Estimates for ideal, clean interfaces

ML-r²SCAN+rVV10 run on Pmmn RuB2(110) on P-6m2 ZrTe(10-10) finished: interface separation energy = 1.02 J m⁻²
ML-r²SCAN+rVV10 run on P6_3/mmc Ta2AlC(0001) on a P4/mmm K2PdCl4(100) substrate (remark: this method failed a lab check: work of separation) finished: interface separation energy = 1.12 J m⁻²
ML-r²SCAN+rVV10 run on Pm-3m BaSnO3(110) on Fm-3m RbI(110) finished: interface separation energy = 0.62 J m⁻²
ML-r²SCAN+rVV10 run on Pm-3m ScPd3(110) on a Pnma MoO3(100) substrate (remark: this method failed a lab check: work of separation) finished: interface separation energy = 2.2 J m⁻²
ML-r²SCAN+rVV10 run on P6/mmm ScB2(10-11) on an Ibam Ti6Ge5(011) substrate finished: interface separation energy = 2.96 J m⁻²
ML-r²SCAN+rVV10 run on R-3m LiPb(10-11) on a Pnma YF3(101) substrate (remark: this method failed a lab check: work of separation) finished: interface separation energy = 0.8 J m⁻²
ML-r²SCAN+rVV10 run on Pnma BaH2(100) on a Cmcm AgCuS(100) substrate finished: interface separation energy = 1.04 J m⁻²
ML-r²SCAN+rVV10 run on P-3m1 Sc2C(01-11) on a Pmmn Cu3Al(021) substrate finished: interface separation energy = 2.49 J m⁻²
ML-r²SCAN+rVV10 run on Pnma PdGe(111) on a P6_3mc CdBr2(0001) [4H polytype] substrate (remark: this method failed a lab check: work of separation) finished: interface separation energy = 0.47 J m⁻²
ML-r²SCAN+rVV10 run on Pnma ZrPtGe(001) on an I-4 Ni3P(110) substrate finished: interface separation energy = 2.81 J m⁻²
ML-r²SCAN+rVV10 run on P6/mmm MgB2(0001) on P4/nmm SnO(001) (remark: this method failed a lab check: work of separation) finished: interface separation energy = 1.52 J m⁻²
ML-r²SCAN+rVV10 run on Fm-3m NdTe(100) on a P6_3/mmc Ti2GaC(10-10) substrate finished: interface separation energy = 1.29 J m⁻²